Surrogate-model predictions

Formula; Space group; System; Functional; Neutral binding energy [eV]
h-BN; P63/mmc; Ti replacing a B atom beside Sn on the B site; ML-HSE06; 1.4